compound  theory  remark  density [g/cm³]
amorphous Ta2O5–SiO2–La2O3–TiO2 (38.2 mol% Ta2O5, 39.7 mol% SiO2, 14.5 mol% La2O3, 7.6 mol% TiO2)  ML-r2SCAN+rVV10  a learned potential made the glass  6.03
glassy SiGaBON (22.5 at.% Si, 9 at.% Ga, 6 at.% B, 52.5 at.% O and 10 at.% N)  ML-r2SCAN+rVV10  a learned potential made the glass  2.81
amorphous Sb51Ge25Te24  ML-r2SCAN+rVV10  a learned potential made the glass  5.89
amorphous Ga57Ba43 oxynitride with 11% N  ML-r2SCAN+rVV10  a learned potential made the glass  5.31
amorphous Al92P8  ML-DFT (r2SCAN)  a learned potential made the glass  3.45
glassy HfZrSiON (25.7 at.% Hf, 8.3 at.% Zr, 3.8 at.% Si, 35.5 at.% O and 26.7 at.% N)  ML-r2SCAN+rVV10  a learned potential made the glass  8.42
glassy silicon strontium phosphorus oxide (Si0.67Sr0.27P0.06O1.76)  ML-r2SCAN+rVV10  a learned potential made the glass  2.98
glassy ITZO (Zn:In:Sn = 52:40:8)  ML-r2SCAN+rVV10  a learned potential made the glass  6.32
amorphous Se43Si11S46  ML-r2SCAN+rVV10  a learned potential made the glass  2.94
glassy Ge-Te-Sb-Se (24 at.% Te, 13 at.% Sb and 11 at.% Se, balance Ge)  ML-r2SCAN+rVV10  a learned potential made the glass  5.41
glassy zirconium lanthanum hafnium oxide (Zr0.43La0.41Hf0.16O1.795)  ML-r2SCAN+rVV10  a learned potential made the glass  6.41
glassy boron potassium silicon indium oxide (B0.51K0.22Si0.16In0.11O1.36)  ML-r2SCAN+rVV10  a learned potential made the glass  2.59
glassy Se-Te-Ge-As (33 at.% Te, 22 at.% Ge and 6 at.% As, balance Se)  ML-r2SCAN+rVV10  a learned potential made the glass  4.77
melt-quenched amorphous Co-Si-La (11 at.% Si and 5 at.% La, balance Co)  ML-DFT (r2SCAN)  a learned potential made the glass  8.10
amorphous Hf65Al35 oxynitride with 15% N  ML-r2SCAN+rVV10  a learned potential made the glass  7.89
glassy IGZO (Zn:In:Ga = 41:37:22)  ML-r2SCAN+rVV10  a learned potential made the glass  6.05